Output of a DFT surrogate for known or invented materials (not first-principles results)

When RbSc5S8 [C2/m] is calculated with ML-hybrid DFT (HSE06), the optical permittivity ε_opt is 5.7.
We ran ML-PBEsol+U on Si3Ge2O10 [Pmma] and found that its optical permittivity ε_opt is 3.1.
When SrY2F8 [C2/m] is calculated with ML-DFT (r2SCAN), the optical permittivity ε_opt is 2.4.
We ran ML-DFT (r2SCAN) on Sr2YGaTe5 [Cmc21] and found that its high-frequency dielectric constant ε∞ (r2SCAN) is 7.8.
When Fr9Rb3Mo6W2F36 [P-1] is calculated with ML-r2SCAN+U+rVV10 and HSE06, the optical permittivity ε_opt is 2.4.
When BiZn2O2(SbO4) [P-31c] is calculated with ML-DFT (r2SCAN), the high-frequency dielectric constant ε∞ (r2SCAN) is 4.7.
When TmDySc2O6 [Pmc21] is calculated with ML-DFT (r2SCAN), the high-frequency dielectric constant ε∞ (r2SCAN) is 4.3.
We ran ML-DFT (r2SCAN) on BaYCuTe3 [Cmcm] and found that its high-frequency dielectric constant ε∞ (r2SCAN) is 8.